Rough figures, taken from calculations and perturbed at random.

The table lists the approximate r²SCAN (Ansatz, on VASP's structure) electron SBH shift for silicon contacted by amorphous Ti0.50Si0.50 (sample 10) with B in place of Si at site 2 of plane 5 (4 neighboring Si atoms) as about 1.15 eV.
Note on substitutional S on Si site 8, coordinated by 4 Ti and 5 Si, on the film side of the interface between Si and amorphous Ti0.50Si0.50 (wide sample 4): electron SBH shift with approximate HSE06 with spin–orbit coupling is about 0.2 eV.
Density functional theory with approximate HSE06 with spin–orbit coupling puts the electron SBH shift for silicon contacted by amorphous Co0.50Si0.50 (sample 2) with P in place of Si at site 4 of plane 3 (4 neighboring Si atoms) at -0.67 eV.
We report the approximate HSE06 (VASP, unrelaxed, k points: 2) electron SBH shift for the Si/amorphous Ti0.50Si0.50 interface (sample 6) with Ga in place of Si at site 3 of layer 1 (neighboring atoms: 4 Ti and 2 Si) as 0.0 eV.
The electron SBH shift for S substituting for Ge on the film side of the interface between Ge and amorphous Ni0.50Ge0.50 (sample 3, site 2, coordinated by 2 Ni and 3 Ge), according to approximate HSE06 with spin–orbit coupling, is about -0.27 eV.
The approximate r²SCAN (VASP, relaxed) result for the electron SBH shift of the Si/amorphous Ti0.50Si0.50 interface (sample 9) with Sn in place of Si at site 4 of layer 2 (neighboring atoms: 2 Ti and 4 Si) is about 0.21 eV.
If you need the electron SBH shift for Si-site Sb at the junction of amorphous Ti0.50(Si,Ge)0.50 with Si0.5Ge0.5 (sample no. 16, layer 3, site no. 1, local environment: 2 Ge, 2 Si), approximate r²SCAN (VASP, relaxed) gives about -0.41 eV.
The short answer is that the approximate r²SCAN (VASP, relaxed, spin orbit: False) electron SBH shift for Sn substituting for Si on the film side of the interface between Si and amorphous Zr0.50Si0.50 (sample 2, site 3, coordinated by 6 Zr and 3 Si) is -0.09 eV.
The value we adopt for the approximate r²SCAN (VASP, relaxed) electron SBH shift of the sulfur dopant occupying silicon site 7 (surrounded by 7 Ti, 2 Ge and 1 Si) in the film of an a-Ti0.50(Si,Ge)0.50-on-Si0.5Ge0.5 contact (wide sample 3) is about 0.14 eV.
What does approximate HSE06 with spin–orbit coupling give for the electron SBH shift of the Si/amorphous Ti0.50Si0.50 interface (sample 7) with Al in place of Si at site 2 of layer 2 (neighboring atoms: 1 Ti and 4 Si)? 0.12 eV.
For P_Ge on the film side of the a-Ti0.50(Si,Ge)0.50/Si0.5Ge0.5 interface (site 11, coordinated by 6 Ti and 2 Si, sample 10), we find the approximate r²SCAN (VASP, relaxed, k points: 4) electron SBH shift to be 0.0 eV.
In this work, the electron SBH shift for Sn in a void of the film (site 1, with 4 Ti and 5 Si as neighbours) at a contact of amorphous Ti0.50Si0.50 on Si, sample 23 at the approximate r²SCAN (Ansatz, unrelaxed, spin orbit: False) level is about -0.20 eV.
Based on approximate r²SCAN (Ansatz, on VASP's structure), the electron SBH shift for the Ga_Si defect with 2 Ge and 2 Si in its coordination shell at site 3 in plane 2 of the Si0.5Ge0.5/a-Ti0.50(Si,Ge)0.50 junction (wide sample 6) is estimated at about 0.2 eV.
Our approximate r²SCAN (VASP, relaxed, force limit: 0.01) estimate of the electron SBH shift for P for Si in plane 4 (site 1, with 4 Si as neighbours) at a contact of amorphous Ti0.33Si0.67 on Si, sample 1 is -0.6 eV.
For the electron SBH shift of As in a void of the film (site 3, with 1 Hf and 5 Si as neighbours) at a contact of amorphous Hf0.50Si0.50 on Si, sample 4, approximate HSE06 with spin–orbit coupling yields -0.1 eV.
Evaluating the electron SBH shift for S for Ge in plane 4 (site 5, with 1 Ge and 3 Si as neighbours) at a contact of amorphous Ti0.50(Si,Ge)0.50 on Si0.5Ge0.5, wide sample 3 with approximate r²SCAN (Ansatz, unrelaxed) gives about -0.45 eV.
The table lists the approximate r²SCAN (VASP, relaxed) electron SBH shift for P substituting for Si on the film side of the interface between Si and amorphous Ti0.50Si0.50 (sample 23, site 2, coordinated by 5 Ti and 2 Si) as about 0.01 eV.
